Approximate values from a learned model:

When Zn2(HSO3F)2·5H2O (C2/c) is calculated with ML-r2SCAN+rVV10, the hole effective mass mh* is 10 m_e.

When tetragonal niobium arsenide (103) grown on orthorhombic Si2CN4(100) is calculated with ML-r2SCAN+rVV10 (remark: this method failed a lab check), the ideal work of separation (W_sep) is 0.9 J/m^2.

When Pt3Sn(111)/calcium titanate (001) is calculated with ML-r2SCAN+rVV10 with HSE06 band edges, the n-type SBH is 0.6 eV.

When a-C32N19Na29Ti20 (2.196 g/cc) is calculated with ML-r2SCAN+rVV10 (remark: a learned potential made the glass), the ΔEf is -0.5 eV per atom.

We ran ML-r2SCAN on SnIn4 (P4/mmm, #123) and found that its Drude plasma energy ħΩ_p is 9.1 eV.

We ran ML-r2SCAN on Na2Ge3As3 (P63/mmc, #194) (temperature: 300) and found that its isotopically pure average lattice thermal conductivity at 300 K (r2SCAN, BTE) is 1.9 W/(m K).

We ran ML-r2SCAN on GeRuO4 (I41md, #109) and found that its bulk modulus B0 is 260 GPa.

When Rb2Re3S6 (C2/c, #15) is calculated with ML-r2SCAN, the hole effective mass mh* is 1.7 m_e.

We ran ML-GW (G₀W₀@HSE06) on lithium thiogallate (I-42d, #122) and found that its predicted energy gap is 5.1 eV.

When BaMn4Si2 (Cmmm, #65) is calculated with ML-r2SCAN, the E_f is -0.3 eV per atom.

We ran ML-r2SCAN on the (10-14) surface plane of BaSrLa4O8 (R-3c, #167) (from the bulk band edges) and found that its valence band maximum below the vacuum level is 4.1 eV.

When the (102) surface of CaZn2BeO4 (I-42m) is calculated with ML-r2SCAN, the valence band maximum below the vacuum level is 5.2 eV.